{"compound": "Ba2ScSbO6", "space_group": "C2/m", "method": "ML-HSE06", "optical dielectric constant": 3.96}
{"compound": "Ge2Ir6PtSe15", "space_group": "P-1", "method": "ML-r²SCAN", "ion-clamped dielectric constant (r²SCAN)": 15.6}
{"compound": "LiBaYSe3", "space_group": "Cmcm", "method": "ML-r²SCAN", "ion-clamped dielectric constant (r²SCAN)": 5.57}
{"compound": "Ba3PN", "space_group": "Pnma", "method": "ML-r²SCAN", "optical dielectric constant": 7.84}
{"compound": "AlB11C3N10", "space_group": "Aem2", "method": "ML-r²SCAN", "optical dielectric constant": 4.64}
{"compound": "Ca2ZrTiSi2O10", "space_group": "P-1", "method": "ML-r²SCAN", "optical dielectric constant": 3.74}
{"compound": "TeO3", "space_group": "Pnma", "method": "ML-r²SCAN", "optical dielectric constant": 4.56}
{"compound": "NaErO2", "space_group": "C2/c", "method": "ML-r2SCANh", "optical dielectric constant": 3.29}
{"compound": "NiFeAlO4", "space_group": "P4122", "method": "ML-HSE06", "optical dielectric constant": 4.21}
{"compound": "FeSbS3", "space_group": "Cmc21", "method": "ML-r²SCAN", "ion-clamped dielectric constant (r²SCAN)": 13.7}
{"compound": "SC6Ge", "space_group": "P63mc", "method": "ML-r²SCAN", "optical dielectric constant": 4.46}
{"compound": "Si14Sn3As6O46", "space_group": "P-1", "method": "ML-HSE06", "optical dielectric constant": 2.73}